Estimates for ideal, clean interfaces

tetragonal CuAl2(101) deposited on hexagonal MoP(0001); ML-estimated r²SCAN+rVV10; ideal work of separation (W_sep): 4.13 J m-2
orthorhombic LaRh(001) deposited on orthorhombic NiB(111); ML-estimated r²SCAN+rVV10; ideal work of separation (W_sep): 2.77 J m-2
P63/mmc Ti(0001) on P63mc ZnS(10-10); ML-estimated r²SCAN+rVV10 (remark: this method failed a lab check: work of separation); ideal work of separation (W_sep): 2.26 J m-2
orthorhombic YScO3(110) deposited on rhombohedral Ga2O3(01-12); ML-estimated r²SCAN+rVV10; ideal work of separation (W_sep): 2.01 J m-2
cubic PrB6(111) deposited on orthorhombic BaAg2(011); ML-estimated r²SCAN+rVV10; ideal work of separation (W_sep): 1.06 J m-2
cubic ZnSe(100) deposited on monoclinic NdS2(010); ML-estimated r²SCAN+rVV10; ideal work of separation (W_sep): 0.98 J m-2
cubic YAg(110) deposited on cubic YRh2(111); ML-estimated r²SCAN+rVV10; ideal work of separation (W_sep): 2.82 J m-2
cubic KCl(110) deposited on monoclinic HfS3(001); ML-estimated r²SCAN+rVV10; ideal work of separation (W_sep): 0.23 J m-2
hexagonal Ti(0001) deposited on monoclinic Pt3Si(10-1); ML-estimated r²SCAN+rVV10; ideal work of separation (W_sep): 5.1 J m-2
tetragonal ZrAl3(001) deposited on tetragonal Ba2ZrS4(001); ML-estimated r²SCAN+rVV10 (remark: this method failed a lab check: work of separation); ideal work of separation (W_sep): 0.81 J m-2
trigonal TiTe2(0001) deposited on cubic ScAl3(111); ML-estimated r²SCAN+rVV10; ideal work of separation (W_sep): 0.87 J m-2
cubic Na(100) deposited on orthorhombic OsP2(101); ML-estimated r²SCAN+rVV10 (remark: this method failed a lab check: work of separation); ideal work of separation (W_sep): 1.39 J m-2
rhombohedral ZnPdF6(0001) deposited on cubic PbS(111); ML-estimated r²SCAN+rVV10; ideal work of separation (W_sep): 1.2 J m-2
orthorhombic CoB(001) deposited on orthorhombic Cs2S(100); ML-estimated r²SCAN+rVV10 (remark: this method failed a lab check: work of separation); ideal work of separation (W_sep): 0.69 J m-2
monoclinic Cu6Sn5(001) deposited on cubic SrMnO3(110); ML-estimated r²SCAN+rVV10 (remark: this method failed a lab check: work of separation); ideal work of separation (W_sep): 1.57 J m-2
orthorhombic SrCaGe(100) deposited on monoclinic ZnWO4(010); ML-estimated r²SCAN+rVV10; ideal work of separation (W_sep): 1.04 J m-2